At the ML-r²SCAN+rVV10 level, the hexagonal WN(101̄0)/rhombohedral Ga₂O₃(101̄1) interface, lattice match 3 (remark: this method failed a lab check) shows a work of separation of 1.45 J/m2.

According to ML-r²SCAN+rVV10, the cubic CoGa(110)/tetragonal CuInSe₂(103) interface (remark: this method failed a lab check) has a work of separation of 1.45 J/m2.

According to ML-r²SCAN+rVV10, the α-CdP₂(100)/HfO₂(010) (Pbca) interface (remark: this method failed a lab check) has a work of separation of 0.93 J/m2.

According to ML-r²SCAN+rVV10, the tetragonal Sn(100)/cubic CdF₂(111) interface (remark: this method failed a lab check) has a work of separation of 0.45 J/m2.

At the ML-r²SCAN+rVV10 level, the tetragonal AgLaOS(001)/cubic ZrOS(100) interface, lattice match 2 (remark: this method failed a lab check) shows a work of separation of 1.76 J/m2.

At the ML-r²SCAN+rVV10 level, the hexagonal Ti₅Si₃(0001)/cubic BeF₂(111) interface (remark: this method failed a lab check) shows a work of separation of 0.94 J/m2.

At the ML-r²SCAN+rVV10 level, P-6m2 NbN(10-10) on Fm-3m ScAs(100) (remark: this method failed a lab check) shows a work of separation of 1.01 J/m2.

At the ML-r²SCAN+rVV10 level, the tetragonal Ta₂B(101)/orthorhombic LaGaO₃(100) interface (remark: this method failed a lab check) shows a work of separation of 2.75 J/m2.